A machine-learned model estimated all of the following values to approximate the stated functional; they are not calculations or measurements. Some random noise has been added.

The ML-HSE06 hybrid DFT functional places the E_bind (neutral defects, isolated defects minus complex) for Sc-site Au next to O-site Te in cubic Sc2O3 at 2.5 eV.
ML-HSE06 hybrid DFT | the complex formed by interstitial Co and a C substitutional on O in HfSiO4 (I4_1/amd) | complex binding energy (neutral defects, energy released on pairing) | about 5.6 eV
If you need the binding energy (positive if they attract) (between neutral defects) for a defect pair of a substitutional Cd impurity at the Zn site and a substitutional Re impurity at the Zn site in zinc blende ZnS (F-43m), ML-HSE06 hybrid DFT gives 1.0 eV.
Evaluating the binding energy (positive if they attract) (between neutral defects) for a C substitutional on O complexed with a Te substitutional on O (C_O–Te_O) in quartz-type GeO₂ with ML-HSE06 hybrid DFT gives 1.8 eV.
ML-HSE06 hybrid DFT binding energy (positive if they attract) (between neutral defects) for hydrogen incorporated on the fluorine sublattice paired with a molybdenum interstitial in cubic CaF<sub>2</sub>: 3.84 eV.
The ML-HSE06 hybrid DFT functional places the binding energy (positive if they attract) (between neutral defects) for Sr on Be's site next to interstitial vanadium in wurtzite BeO (P63mc) at 0.15 eV.
Q: What is the ML-HSE06 hybrid DFT binding energy (positive if they attract) (between neutral defects) for the (Sb_O–Te_O) defect complex in rutile GeO₂ (P4₂/mnm)? A: about 0.6 eV.
ML-HSE06 hybrid DFT complex binding energy for neutral defects (isolated defects minus complex) for the vacancy-Na pair (V_N–Naᵢ) in boron nitride (BN) (F4̄3m): 7.6 eV.
Within the ML-HSE06 hybrid DFT approximation, the binding energy E_b (positive means attraction) for neutral pair from neutral constituents for a nearest-neighbor Nb_Zn–Auᵢ pair in cubic ZnSe takes the value 1.5 eV.
In this work, the pairing energy (energy released on pairing) for neutral defects for the complex formed by an interstitial manganese atom and an interstitial cobalt atom in InP at the ML-HSE06 hybrid DFT level is 1.8 eV.
